## Al1 Se3 Y4 (space group No. 139)
ML-r²SCAN results
bulk modulus: 73 GPa